| compound | theory | remark | valence offset (film less substrate) [eV] |
|---|---|---|---|
| MgGeAs₂(110) with a ThO₂(111) overlayer | ML-r²SCAN+rVV10 with HSE06 band edges | - | -2.9 |
| Ho₂O₃(110) with a KF(100) overlayer | ML-r²SCAN+rVV10 with HSE06 band edges | 4f levels left out | -3.2 |
| Fm-3m Na2Te(110) on Pn-3m Cu2O(110) | ML-r²SCAN+rVV10 with HSE06 band edges | - | -0.6 |
| P63mc BeO(10-10) on Fm-3m Na2O(110), fit 2 | ML-r²SCAN+rVV10 with HSE06 band edges | - | -1.3 |
| NaLuS₂(0001) with a Gd₂O₃(110) overlayer | ML-r²SCAN+rVV10 with HSE06 band edges | 4f levels left out | -1.1 |
| rhombohedral LaAlO₃(112̄0) with a Ca₂Al₂O₅(010) overlayer | ML-r²SCAN+rVV10 with HSE06 band edges | - | 0.3 |
| PbI₂(0001) with a Cu₂CdSiSe₄(010) overlayer | ML-r²SCAN+rVV10 with HSE06 band edges | - | 1.0 |
| CaPtF₆(011̄2) with a KMgF₃(110) overlayer | ML-r²SCAN+rVV10 with HSE06 band edges | - | -1.6 |
| R-3c LaAlO3(01-12) on P4/nmm BiOF(001) | ML-r²SCAN+rVV10 with HSE06 band edges | - | 1.3 |
| BiO₂(111) with an As₂Te₃(100) overlayer | ML-r²SCAN+rVV10 with HSE06 band edges | - | 1.9 |
| Cu₂CdSiTe₄(001) with a NaCl(100) overlayer | ML-r²SCAN+rVV10 with HSE06 band edges | - | -3.4 |
| monoclinic HfO₂(101̄) with a XeF₂(101) overlayer | ML-r²SCAN+rVV10 with HSE06 band edges | - | -0.9 |
| C2/c Y2GeO5(110) on R-3m KPrO2(10-14) | ML-r²SCAN+rVV10 with HSE06 band edges | 4f levels left out | -1.2 |
| Ca₂AsI(0001) with a Nd₂S₃(100) overlayer | ML-r²SCAN+rVV10 with HSE06 band edges | 4f levels left out | -1.1 |
| Cu₂HgSiS₄(110) with a HgCdTe₂(112) [zincblende (110)] overlayer | ML-r²SCAN+rVV10 with HSE06 band edges | - | 0.4 |
| t-HfO₂(001) with a Cu₂MgSiS₄(010) overlayer | ML-r²SCAN+rVV10 with HSE06 band edges | - | 3.2 |
| R-3m RbTbS2(10-14) on P63/mmc WSe2(0001) | ML-r²SCAN+rVV10 with HSE06 band edges | 4f levels left out | -0.2 |
| Cu₂ZnSnS₄(100) with a CdTe(110) overlayer | ML-r²SCAN+rVV10 with HSE06 band edges | - | 0.1 |
| MgB₄(100) with an AlF₃(011̄2) overlayer, lattice match 2 | ML-r²SCAN+rVV10 with HSE06 band edges | - | -7.2 |
| cubic CdSe(110) with a RbH(110) overlayer | ML-r²SCAN+rVV10 with HSE06 band edges | - | -0.9 |
| HgCdTe₂(100) [zincblende (110)] with a trigonal SiO₂(011̄1) overlayer | ML-r²SCAN+rVV10 with HSE06 band edges | - | -3.7 |
| rhombohedral Al₂O₃(0001) with a NaCl(100) overlayer | ML-r²SCAN+rVV10 with HSE06 band edges | - | -0.3 |
| Si(100) with a B₆As(101̄1) overlayer, lattice match 4 | ML-r²SCAN+rVV10 with HSE06 band edges | - | -1.4 |
| BaSnO₃(110) with a TiO₂(112) [I4₁/amd] overlayer, lattice match 2 | ML-r²SCAN+rVV10 with HSE06 band edges | - | 0.0 |
| VMnSb(110) [F4̄3m] with a SrMg₂Bi₂(0001) overlayer | ML-r²SCAN+rVV10 with HSE06 band edges | - | 0.6 |
| CaWO₄(001) with a SrMg₂Sb₂(0001) overlayer, lattice match 3 | ML-r²SCAN+rVV10 with HSE06 band edges | - | 5.0 |
| Si(111) with a Cu₂HgSiSe₄(010) overlayer, lattice match 3 | ML-r²SCAN+rVV10 with HSE06 band edges | - | -0.4 |
| Ge(111) with a PtO₂(010) overlayer | ML-r²SCAN+rVV10 with HSE06 band edges | - | -1.1 |
| Ga₂AsP(100) [zincblende (110)] with a Si(111) overlayer | ML-r²SCAN+rVV10 with HSE06 band edges | - | 0.2 |
| SnTe(100) with a GeSe(100) overlayer, lattice match 2 | ML-r²SCAN+rVV10 with HSE06 band edges | - | -0.7 |
| P4/nmm BiOI(001) on R3m GeTe(11-20) | ML-r²SCAN+rVV10 with HSE06 band edges | - | -2.2 |
| NiO(100) with a Si₂N₂O(110) overlayer | ML-r²SCAN+rVV10 with HSE06 band edges | - | -0.2 |